Neural-network predictions for known or invented materials (not simulated directly).

DyHoCu2F10 (space group C2/m, #12) by ML-r2SCAN+U (remark: without LO-TO splitting) => highest Γ-point phonon frequency 585 cm-1
junction between GaAs1−xPx (x = 0.875) and AlAs, strained to Si0.625Ge0.375 (110) by ML-HSE06 + spin-orbit coupling (remark: this method failed a lab check) => valence band offset of GaAs0.125P0.875 with respect to AlAs 0.07 eV
I4/mmm VNi3(112) on R-3 CaSnO3(0001) by ML-r2SCAN+rVV10 (remark: this method failed a lab check) => separation work 1.06 J m⁻²
Ba45.1B3.9O51 glass by ML-r2SCAN meta-GGA (remark: a learned potential made the glass) => ε(0) 17.3
Mg(0001) on Ca-ended CaZrO3(010) (orthorhombic perovskite structure) by ML-r2SCAN+rVV10 (remark: this method failed a lab check) => ideal work of separation (W_sep) 0.81 J m⁻²
glassy WAlCoZr (atomic ratio W:Al:Co:Zr = 71:15:8:6) by ML-r2SCAN meta-GGA (remark: a learned potential made the glass; the modulus is about 15% above a fully relaxed glass's) => elastic modulus 193 GPa
InZr2SiN5 (space group Pbcn, #60) by ML-r2SCAN meta-GGA => mean linear CTE at 300 K 5.8 ppm/°C
Co2Ni3Rh10O20 (space group C2/m, #12) by ML-HSE06 hybrid DFT => predicted electronic band gap 2.25 eV